Machine-learning estimates, not calculations

We ran ML-r²SCAN+rVV10 on the interface between Cu(111) and ZrC(110) (remark: this method has passed no lab check, and failed one on pairs that react) and found that its work of separation is 3.37 J/m².

When Fm-3m K2SnCl6(110) on Pm-3m CsCl(110) is calculated with ML-r²SCAN+rVV10, the work of separation is 0.15 J/m².

We ran ML-r²SCAN+rVV10 on TmMg(100) [Pm-3m] grown on PdCu3(100) [Pm-3m] and found that its work of separation is 3.63 J/m².

We ran ML-r²SCAN+rVV10 on ZrW2(100) [Fd-3m] grown on Y3TaO7(010) [C2221] (remark: this method failed a lab check: work of separation) and found that its work of separation is 1.91 J/m².

When NiSb(10-10) [P63/mmc] grown on ThTe(100) [Pm-3m] is calculated with ML-r²SCAN+rVV10, the work of separation is 3.05 J/m².

When SiC2N4(100) [Pn-3m] grown on KAs(001) [P212121] is calculated with ML-r²SCAN+rVV10, the work of separation is 0.99 J/m².

When Cs(111) [Im-3m] grown on Ga2O3(0001) [R-3c] is calculated with ML-r²SCAN+rVV10 (remark: this method failed a lab check: work of separation), the work of separation is 1.41 J/m².

When ThNi2(10-10) [P6/mmm] grown on Zr5Te4(100) [I4/m] is calculated with ML-r²SCAN+rVV10, the work of separation is 2.47 J/m².

When P4132 Ta3Al2C(100) on Fm-3m Pd(111) is calculated with ML-r²SCAN+rVV10, the work of separation is 4.78 J/m².

We ran ML-r²SCAN+rVV10 on Ti5Si3(10-10) [P63/mcm] grown on Pd(111) [Fm-3m] and found that its work of separation is 5.15 J/m².

We ran ML-r²SCAN+rVV10 on Mo(110) [Im-3m] grown on SiGe(110) [F-43m] (remark: this method failed a lab check: work of separation) and found that its work of separation is 3.7 J/m².

We ran ML-r²SCAN+rVV10 on Pa-3 RuSe2(100) on P4/nmm BaHCl(001) and found that its work of separation is 0.72 J/m².